Surrogate-model predictions for real and hypothetical materials (not calculations):

We ran ML-r2SCAN+rVV10 on amorphous 82P₂O₅·18In₂O₃ (remark: a learned potential made the glass) and found that its density is 3.1 g/cm³. We ran ML-r2SCAN on a film of crystalline MoNbN₂ on a-ZrO₂ (remark: a learned potential made the glass) and found that its unrelaxed work of separation is 2.3 J/m². When 1L-α-In₂Se₃ (tetrahedral In down) contacted by Zr(101̄0) is calculated with ML-r2SCAN+rVV10, the unrelaxed work of separation is 6.1 J/m². We ran ML-r2SCAN+rVV10 on amorphous Si37Sb4Ge52S7 (remark: a learned potential made the glass) and found that its density is 4.3 g/cm³. We ran ML-r2SCAN on Y in the Ti matrix (T = 550 K) and found that its free energy of segregation to grain boundaries is -0.3 eV. We ran ML-r2SCAN+rVV10 on ordered Al₀.₅Ga₀.₅Sb (Fm3̄m) and found that its predicted band gap is 0.0 eV. We ran ML-HSE06 on LaGePtO4 (Pnnm) and found that its static permittivity is 14. When Zn₃In₃Ni₂Pd₂Au₁₀ (Pm) is calculated with ML-r2SCAN, the plasma frequency is 5.6 eV. We ran ML-r2SCAN+rVV10 on the (101̄4) surface plane of KSbSe₂ (R3̄m) and found that its ionization energy is 4.3 eV. We ran ML-r2SCAN on a learned potential's paths on interstitial Re (Reᵢ) diffusion in MgReN₃ (P2₁) (ion charge: 1, path: the easiest) and found that its migration barrier is 1.3 eV. When a dilute Nb solute in V (Im-3m) is calculated with ML-r2SCAN, the heat of solution from its element is 0.2 eV. When a NiSb₂ contact on InAlAs₂(110) is calculated with ML-r2SCAN, the interface energy is 0.8 J/m². We ran ML-r2SCAN on Ca₂Fe₅Ga₉ (I4/mmm) and found that its plasma frequency is 2.7 eV. We ran ML-r2SCAN on Zr2NiGe2 (C2/m) and found that its bulk modulus is 152 GPa. When KTaO₃/SrTi₀.₇₅Ge₀.₂₅O₃ grown on NaTa₀.₅Sb₀.₅O₃(001) is calculated with an ML model of a dielectric-dependent hybrid + spin-orbit coupling (remark: this method failed a lab check), the hole barrier from the first layer into the second is -0.4 eV. We ran ML-r2SCAN+rVV10 on CsLaO₂ (R3̄m) and found that its bulk modulus is 74 GPa. We ran ML-r2SCAN on Sc₃VAgS₂O₁₂ (C2) (for T = 300 K) and found that its isotopically pure lattice thermal conductivity is 1.9 W/(m K). When V₅ZnMn₆ (Immm) is calculated with ML-r2SCAN, the bulk modulus is 90 GPa. We ran ML-r2SCAN+rVV10 on C₆H₆ClN₅ (P2₁) and found that its hole mass is 8 m_e. When CuAuGa2O4 (P-6m2) is calculated with ML-r2SCAN, the static permittivity is 11. When the (210) surface of Cd2CoSbO6 (P21/c) (from the bulk band edges) is calculated with ML-HSE06, the ionization energy is 7.7 eV. When Zn₈Hg₂Ge₁₀Se₅S₈ (P3) is calculated with ML-r2SCAN+rVV10, the predicted band gap is 0.4 eV. We ran ML-r2SCAN on W3Rh4 (I4/mmm) and found that its energy of formation is -0.1 eV/atom. We ran ML-r2SCAN+U on Rb₃Sr₂UO₆ (Pmn2₁) (remark: without LO-TO splitting) and found that its top optical phonon is 596 cm-1.